Surrogate-model predictions for possibly hypothetical materials

## amorphous Si39Zr35Al20Nb6 oxide
ML-r2SCAN+rVV10 results
remark: a learned potential made the glass
tensile modulus: 93 GPa